Surrogate-model predictions

Q: What does ML-HSE06 give for As on Hf's site next to Ba on Hf's site in monoclinic HfO2 (remark: shallow levels aren't counted)?
A: The -1/-3 thermodynamic level (from VBM) is 3.81 eV.

Task: estimate the surrogate r2SCAN result for mobile interstitial As carrying total charge -1 in Cu2O (cuprite).
Answer: migration barrier 0.57 eV

Task: estimate the ML-predicted HSE06 result for the +5 state of As(i) in InGaZnO4 (ordered crystalline).
Answer: migration barrier 2.03 eV

Task: estimate the ML-estimated HSE06 result for the 1NN complex of In occupying one Ga site with the F-on-As substitution in zinc-blende GaAs (space group F-43m).
Answer: charge-conserving binding energy for F_As(0) + In_Ga(0) → F_As–In_Ga(0) 0.62 eV

Q: What does ML-HSE06 give for a complex of Au substituting for Si and S at a Si site in 3C-SiC (remark: shallow levels aren't counted)?
A: The transition level for 0/-1 relative to the VBM is 1.88 eV.

Q: What does ML-estimated r2SCAN give for the La_Sc-V_Sc pair with charge -3 in Sc2O3 (bixbyite)?
A: The migration barrier is 2.93 eV.

Q: What does surrogate HSE06 give for the Bi_C-Co_i complex in diamond?
A: The binding energy with pair and constituents neutral is 2.29 eV.

Q: What does ML-estimated HSE06 give for the Se_Si-V_Ge complex in SiGe, ordered as zinc blende (the real alloy is random) (remark: shallow levels aren't counted)?
A: The 0/-1 charge-state transition energy above the VBM is 0.63 eV.

Task: estimate the estimated HSE06 result for Ag occupying one Sn site in the first coordination shell of In substituting for Sn in tetragonal rutile SnO2.
Answer: fixed-charge binding energy (q = -4) -1.18 eV

Q: What does ML-predicted HSE06 give for the Ca_Si substitutional defect and an extra K atom between lattice sites on neighbouring sites in α-quartz SiO2?
A: The binding energy for E_F pinned at the valence band's top is 0.12 eV.

Q: What does ML-HSE06 give for one F atom in an interstitial position in the first coordination shell of a single Zr atom replacing Al in α-Al2O3?
A: The binding energy (positive if they attract) (Zr_Al(+1) + F_i(0) → Zr_Al–F_i(+1)) is 0.56 eV.

Task: estimate the ML-predicted HSE06 result for migration of interstitial platinum in MgO (space group Fm-3m) (rock-salt, charge +2).
Answer: migration energy 1.42 eV

Q: What does ML-predicted HSE06 give for selenium migration by the vacancy mechanism in AlN (space group P63mc) (wurtzite, on N's site, paired with a vacancy of N, charge +2)?
A: The diffusion barrier is 4.9 eV.

Task: estimate the surrogate r2SCAN result for the interstitial Ge atom carrying total charge 0 in BAs (space group F-43m) (zinc-blende).
Answer: hopping barrier for long-range diffusion 1.31 eV

Q: What does ML-estimated HSE06 give for a nearest-neighbor pair of a Si atom occupying a Zr site and substitutional Ge on the Zr sublattice in m-ZrO2?
A: The binding energy when E_F lies at the conduction band's bottom is -0.24 eV.

Task: estimate the ML-predicted HSE06 result for the 1NN complex of Nb on the Ga sublattice with a single O interstitial in β-Ga2O3 (space group C2/m) (remark: shallow levels aren't counted).
Answer: 0/-1 level, VBM-referenced 3.65 eV

Q: What does ML-r2SCAN give for vacancy-assisted Zr on Ga sites (with V_Ga) with charge -2 in wurtzite GaN?
A: The migration enthalpy is 2.39 eV.

Q: What does ML-estimated HSE06 give for the Zn_In-Co_i complex in bixbyite In2O3 (space group Ia-3) (remark: shallow levels aren't counted)?
A: The (+2/+1) level measured from the valence band maximum is 1.15 eV.

Q: What does ML-estimated HSE06 give for the Na_Hf-P_O pair in HfZrO4 (space group Pc) (an ordered alloy)?
A: The binding energy of the pair in charge state +2 is 3.86 eV.

Task: estimate the estimated HSE06 result for Pt on Si's site next to interstitial Si in silicon.
Answer: binding energy, neutral complex from neutral partners 2.51 eV

Q: What does surrogate HSE06 give for interstitial Sc atoms [+3] in ZnO (wurtzite)?
A: The kinetic barrier to long-range diffusion is 1.24 eV.

Task: estimate the estimated HSE06 result for substitutional Ti on the Y site immediately neighbouring an extra Ni atom between lattice sites in cubic Y2O3 (space group Ia-3) (remark: shallow levels aren't counted).
Answer: energy of the 0/-1 transition above the valence band top 4.87 eV

Task: estimate the surrogate HSE06 result for O replacing a Te atom paired with P in place of one Te atom in zinc-blende CdTe.
Answer: binding energy with the Fermi level at mid-gap 0.1 eV

Q: What does surrogate HSE06 give for the As_In-P_In complex in cubic InP (space group F-43m)?
A: The neutral complex dissociation energy is 0.57 eV.